Estimates from a network trained on simulations for possibly hypothetical materials (not simulated directly)

Q: What does ML-r2SCAN+rVV10 give for a SiPSe(001) slab [Pnna, orthorhombic]?
A: The ionization energy is 6.04 eV.

Q: What does ML-DFT-r2SCAN give for an Al2Ti2MgSeO10(100) slab [P4mm, tetragonal]?
A: The ionization energy is 6.70 eV.

Task: estimate the ML-DFT-r2SCAN result for an In2GaP3(10-11) slab [P3m1, trigonal].
Answer: ionization energy 5.29 eV

Task: estimate the ML-DFT-r2SCAN result for an ordered Mg2Mo0.5W0.5O5(010) slab [P2_1/c, monoclinic].
Answer: ionization energy 6.87 eV

Task: estimate the ML-DFT-r2SCAN result for a VSr2PO6(010) slab [Pna2_1, orthorhombic].
Answer: ionization energy 3.47 eV

Q: What does ML-DFT-r2SCAN give for a ZrMg2GeN4(101) slab [I-42m, tetragonal]?
A: The ionization energy is 4.21 eV.

Task: estimate the ML-r2SCAN+rVV10 result for a NaH(110) slab [F-43m, cubic].
Answer: ionization energy 4.93 eV

Q: What does ML-r2SCAN+U+rVV10 give for a Ta2FeZn2O8(22-1) slab [C2/c, monoclinic]?
A: The ionization energy is 5.20 eV.

Task: estimate the ML-DFT-r2SCAN result for the (102) surface of Er2Al3N5 [Pca21] (remark: 4f levels left out).
Answer: ionization energy 3.92 eV

Task: estimate the ML-DFT-PBEsol result for a Rb2GeO3(110) slab [Cmc2_1, orthorhombic].
Answer: ionization energy 3.55 eV

Q: What does ML-r2SCAN+D4 give for the (001) surface of LuSF [Pmmn]?
A: The ionization energy is 6.70 eV.

Q: What does ML-r2SCAN+rVV10 give for an ordered Sn0.5Ge0.5S(20-3) slab [P2_1/m, monoclinic]?
A: The ionization energy is 4.96 eV.

Task: estimate the ML-r2SCAN+rVV10 result for a WTl2O4(001) slab [P-1, triclinic].
Answer: ionization energy 5.89 eV

Task: estimate the ML-r2SCAN+rVV10 result for a VRb3S4(110) slab [Pnma, orthorhombic].
Answer: ionization energy 4.51 eV

Q: What does ML-r2SCAN+U give for a FeMnLaO5(201) slab [Pbam, orthorhombic]?
A: The ionization energy is 5.18 eV.

Q: What does ML-DFT-r2SCAN give for a MgAlO4B(011) slab [Pnma, orthorhombic]?
A: The ionization energy is 6.29 eV.

Task: estimate the ML-DFT-r2SCAN result for the (001) surface of TlMg5Cd2AlSe8 [P2/m].
Answer: ionization energy 4.01 eV

Q: What does ML-DFT-r2SCAN give for a HIO3(001) slab [P2_1/m, monoclinic]?
A: The ionization energy is 7.52 eV.

Q: What does ML-DFT-r2SCAN give for the (100) surface of CaZnGeS4 [I222]?
A: The ionization energy is 6.65 eV.

Q: What does ML-DFT-r2SCAN give for the (001) surface of TlRu(SO4)2 [C2/m]?
A: The ionization energy is 4.70 eV.

Task: estimate the ML-r2SCAN+rVV10 result for a GeTeSe4(101) slab [P1, triclinic].
Answer: ionization energy 5.64 eV

Task: estimate the ML-r2SCAN+rVV10 result for a Ga2TeSe2(010) slab [Cc, monoclinic].
Answer: ionization energy 5.52 eV

Task: estimate the ML-r2SCAN+rVV10 result for an In2SrP2(001) slab [P2_1/m, monoclinic].
Answer: ionization energy 4.06 eV

Task: estimate the ML-r2SCAN+rVV10 result for a SiO4S(110) slab [I-4, tetragonal].
Answer: ionization energy 8.06 eV